Estimates for ideal, clean interfaces

Within ML-r2SCAN+rVV10, DyH₂(110) [Fm3̄m]/Nb₃Sn(110) [Pm3̄n] is found to have an interface separation energy of 2.45 J m⁻².

Within ML-r2SCAN+rVV10, P-6m2 NbN(10-10) on P-6m2 MoC(10-11) is found to have an interface separation energy of 3.54 J m⁻².

Fm-3m Co(100) on P6/mmm ScB2(0001) was studied in ML-r2SCAN+rVV10, where its interface separation energy equals 5.41 J m⁻².

Th(111) [Fm3̄m]/Nb₃Al₂C(100) [P4₁32] was studied in ML-r2SCAN+rVV10, where its interface separation energy equals 3.26 J m⁻².

Within ML-r2SCAN+rVV10, a CuPd(110)/matlockite-type LaOCl(001) stack (remark: this method failed a lab check: a work of adhesion's change between two substrates) is found to have a work of interfacial separation per unit area of 0.65 J m⁻².

Within ML-r2SCAN+rVV10, La(100) [Fm3̄m]/K₂MgH₄(001) [I4/mmm] (remark: this method failed a lab check: work of separation) is found to have an interface separation energy of 0.53 J m⁻².

Within ML-r2SCAN+rVV10, GaN(101̄0) [P6₃mc]/HfO₂(111) [Fm3̄m] is found to have an interface separation energy of 1.72 J m⁻².

Within ML-r2SCAN+rVV10, HfSi₂(021) [Cmcm]/PdCoO₂(011̄5) [R3̄m] is found to have an interface separation energy of 3.44 J m⁻².

P21/c MoO2(10-1) on P63/mmc NiAs(10-10) was studied in ML-r2SCAN+rVV10, where its interface separation energy equals 0.89 J m⁻².

Pnma IrSi(011) on R-3m RbHoSe2(0001) was studied in ML-r2SCAN+rVV10 (remark: this method failed a lab check: work of separation), where its interface separation energy equals 0.34 J m⁻².

Within ML-r2SCAN+rVV10, ThNi₂(101̄0) [P6/mmm]/Pd₃Sn(111) [Pm3̄m] is found to have an interface separation energy of 3.19 J m⁻².

Within ML-r2SCAN+rVV10, SiC(100) [F4̄3m]/TiPtGe(100) [F4̄3m] is found to have an interface separation energy of 4.64 J m⁻².